Estimates, from a fitted model

# ML-estimated forbidden gap [eV]; ML-estimated volume per atom [Å³]
MnGeC2: 1.53, 11.75
BaGdAgSe3: 2.10, 27.0
Cd3Ga6Se6Rh4S12: 1.90, 21.5
TmH2Cl0.7Br0.3O2: 5.83, 12.10
AgAl0.28Ga0.72Te2: 1.53, 29.6
Ga0.83Al0.17As (F-43m, #216): 1.63, 22.6
Ru4Pb2O9F2: 0.81, 12.62
Y0.6Sc1.4V2BrO9: 2.95, 14.62
Ba3Si9N14: 4.36, 12.42
GeSe0.69S0.31: 1.30, 22.1
In3SbCl6: 2.96, 29.8
Al0.1Cd0.9Sb0.05Te0.95: 1.48, 33.0
Bi2TeO5.25S0.75: 2.52, 16.52
LiPrO2: 4.83, 12.90
NiS0.94Se0.06: 0.31, 14.11
BeSiAs2: 1.70, 18.75